Machine-learning estimates, not calculations

crystal; method; remark; work of separation [J/m²]
Fd-3m PrPt2(100) on Fm-3m ZrC(100); surrogate r²SCAN+rVV10; -; 2.47
LiCl(100) (Fm3̄m)/InS(100) (Pnnm); surrogate r²SCAN+rVV10; -; 0.18
CaCrO₄(100) (I4₁/amd)/YOF(0001) (R3̄m); surrogate r²SCAN+rVV10; -; 0.77
PdHg(101) (P4/mmm)/CaUO₄(011̄2) (R3̄m); surrogate r²SCAN+rVV10; this method failed a lab check: work of separation; 0.61
P-3m1 Ag2F(01-11) on Fm-3m Au(110); surrogate r²SCAN+rVV10; -; 1.66
BiTi₈O₇(010) (Cmmm)/CuMnAs(100) (P4/nmm); surrogate r²SCAN+rVV10; -; 1.89
Zr(0001) (P6₃/mmc)/Na₃P(0001) (P6₃/mmc); surrogate r²SCAN+rVV10; this method failed a lab check: work of separation; 0.97
ThP(100) (Fm3̄m)/CuAu₃(110) (Pm3̄m); surrogate r²SCAN+rVV10; -; 2.06